- MgZn3Te4 (I-42m): ML-DFT (r2SCAN) maximum longitudinal piezoelectric stress coefficient 0.01 C m⁻²
- Y3PrO6 (Cmc2_1): ML-DFT (r2SCAN) maximum longitudinal piezoelectric stress coefficient 0.47 C m⁻²